Estimates for ideal, clean interfaces

Fm-3m Co(111) on P63/m PrBr3(10-10); ML-estimated r2SCAN+rVV10 (remark: this method failed a lab check: work of separation); work of separation W_sep 0.6 J/m²
P6/mmm YCu5(11-21) on P42/mnm SnO2(100); ML-estimated r2SCAN+rVV10 (remark: this method failed a lab check: work of separation); work of separation W_sep 2.4 J/m²
TiAl3(112) on Co2B(211); ML-estimated r2SCAN+rVV10; work of separation W_sep 4.1 J/m²
YH2(110) on MnTiO3(01-12); ML-estimated r2SCAN+rVV10 (remark: this method failed a lab check: work of separation); work of separation W_sep 1.9 J/m²
hexagonal CdS(10-10) on Ge(100); ML-estimated r2SCAN+rVV10; work of separation W_sep 1 J/m²
Nd(0001) on monoclinic ZrO2(110); ML-estimated r2SCAN+rVV10 (remark: this method failed a lab check: work of separation); work of separation W_sep 1.6 J/m²
SrF2(110) on SrCuAs(10-12); ML-estimated r2SCAN+rVV10; work of separation W_sep 0.8 J/m²
Mg2PN3(100) on GaAs(100); ML-estimated r2SCAN+rVV10; work of separation W_sep 0.9 J/m²
P6/mmm AlB2(10-12) on P63/mmc MnBi(10-10); ML-estimated r2SCAN+rVV10; work of separation W_sep 1.7 J/m²
IrGe(001) on Ni3N(10-11); ML-estimated r2SCAN+rVV10; work of separation W_sep 3.8 J/m²
Ni3Sn4(001) on LiF(100); ML-estimated r2SCAN+rVV10 (remark: this method failed a lab check: work of separation); work of separation W_sep 0.3 J/m²
PdHg(101) on Pd2B(010); ML-estimated r2SCAN+rVV10; work of separation W_sep 2.6 J/m²
Fddd TiSi2(010) on F-43m ZnTe(111)B; ML-estimated r2SCAN+rVV10 (remark: this method failed a lab check: work of separation); work of separation W_sep 1 J/m²
TaB(010) on BAs(110); ML-estimated r2SCAN+rVV10 (remark: this method failed a lab check: work of separation); work of separation W_sep 3.6 J/m²
Fe3Al2Si4(010) on CdCN2(01-12); ML-estimated r2SCAN+rVV10 (remark: this method failed a lab check: work of separation); work of separation W_sep 1.4 J/m²
FeNi(001) on SrSnO3(001); ML-estimated r2SCAN+rVV10 (remark: this method failed a lab check: work of separation); work of separation W_sep 2.8 J/m²
Mo(110) bonded to Si-terminated W5Si3-structured Mo5Si3(110); ML-estimated r2SCAN+rVV10 (remark: this method has passed no lab check, and failed one on pairs that react); work of separation W_sep 4.2 J/m²
Pt(100) on AlInN2(110) [wurtzite (10-10)]; ML-estimated r2SCAN+rVV10 (remark: this method failed a lab check: work of separation); work of separation W_sep 2.9 J/m²
LaCuO3(11-20) on TmTl(110); ML-estimated r2SCAN+rVV10; work of separation W_sep 4.6 J/m²
CoSi(110) on Ra(110); ML-estimated r2SCAN+rVV10; work of separation W_sep 2 J/m²
Hf2Te(100) on Mo2B(101); ML-estimated r2SCAN+rVV10; work of separation W_sep 2.9 J/m²
CrO2(100) on GeSb2Te4(0001); ML-estimated r2SCAN+rVV10 (remark: this method failed a lab check: work of separation); work of separation W_sep 0.6 J/m²
TiIr3(100) on Cu3Au(111); ML-estimated r2SCAN+rVV10; work of separation W_sep 4 J/m²
VN(100) on monoclinic MoO2(10-1); ML-estimated r2SCAN+rVV10; work of separation W_sep 1.7 J/m²
TiGa3(001) on Nb3Au(111); ML-estimated r2SCAN+rVV10; work of separation W_sep 3.4 J/m²
TaO2(100) on AlPO4(10-10); ML-estimated r2SCAN+rVV10 (remark: this method failed a lab check: work of separation); work of separation W_sep 1.4 J/m²
Nb2GaC(0001) on PbSb2O6(10-12); ML-estimated r2SCAN+rVV10 (remark: this method failed a lab check: work of separation); work of separation W_sep 3.8 J/m²
Fd-3m LaMg2(111) on Fd-3m LaRu2(111); ML-estimated r2SCAN+rVV10; work of separation W_sep 2.4 J/m²
Pd20Te7(01-12) on NaCl(100); ML-estimated r2SCAN+rVV10 (remark: this method failed a lab check: work of separation); work of separation W_sep 0.4 J/m²
Fd-3m LaNi2(111) on P63/mmc Li3As(0001); ML-estimated r2SCAN+rVV10 (remark: this method failed a lab check: work of separation); work of separation W_sep 1.4 J/m²
Tc(0001) on rhombohedral Al2O3(0001); ML-estimated r2SCAN+rVV10 (remark: this method failed a lab check: work of separation); work of separation W_sep 2.3 J/m²
LiPb(10-11) on cubic C(110); ML-estimated r2SCAN+rVV10 (remark: this method failed a lab check: work of separation); work of separation W_sep 1.7 J/m²